Estimates for ideal, clean interfaces

Ta (100)/SnS (100) interface | ML-estimated r²SCAN+rVV10 (remark: this method failed a lab check: work of separation) | work of separation 2.88 J m⁻²